* (112)-oriented tetragonal CrFeNiCuH₄ surface (I4̄m2, #119): ML-DFT-r2SCAN work function 4.7 eV
* Ti3Au4 (R-3): ML-DFT-r2SCAN plasma frequency 2.1 eV